Estimates, from a fitted model

For each compound: ML-estimated melting point [K]; ML-estimated Debye temperature [kelvins]; ML-estimated volume per atom [Å³]; ML-estimated volume modulus [GPa]
InGe2 = 569 204 21.9 59
CeAu3Si = 1365 179 19.79 101
MoBr5 = 505 126 30.3 11.2
CoSeCl7 = 387 162 26.6 11.0
Cu2Ge = 939 317 13.33 122
CdHfLi2S4 = 1350 245 21.2 45.4
As5Pd12 = 1178 205 15.22 150
TiBrSb = 1058 207 25.8 30.3
hexagonal Ga2Lu (P6/mmm) = 1586 286 19.72 81
MgFe2 = 1360 409 14.15 101
orthorhombic NdCuBaTe3 (Cmcm) = 1441 179 31.7 38.0
Au4Co2Zr3C8N12 = 936 228 17.80 39.6
SnCl4 = 290 135 31.7 8.1
MnCl2O6 = 396 242 15.40 15.0
Sc2Pb = 1889 262 23.6 69
EuNaH3 = 920 346 13.93 29.4
In13Rb = 463 133 28.1 33.7
orthorhombic ZnBaO4 (Pbcn) = 1240 346 14.17 80
Nb2Hf = 2130 185 19.53 140
Rb3GdBr6 (Fm-3m) = 991 131 39.5 14.8
Eu2Se4O11 = 920 256 14.98 38.7
Sc3BTe5 = 1494 222 26.2 40.7
Ru2Ga3 = 1529 397 14.05 180
Cu2Ti = 1299 372 13.34 134
V4Ba3F26 = 658 277 14.08 32.6
AlNaBa2S4 = 1639 254 26.0 42.3
Ga2CaGeS6 = 1189 292 22.0 43.4
LiBS4N4 = 499 262 17.32 14.3
cubic ordered ZnSn0.5Ge0.5 (Fm-3m) = 509 212 20.0 59
PI3O = 429 116 34.7 10.1
Lu2SnCl8 = 773 168 28.1 23.6
CBr3 = 274 126 28.8 8.5